Estimates from a network trained on simulations for materials that may not exist

Calculations on InxAl1−xAs (x = 0.625)/InxGa1−xAs (x = 0.6875), strained to GaSb (110) with ML-HSE06+SOC (remark: this method failed a lab check) yield an electron barrier from the first layer into the second of -0.41 eV.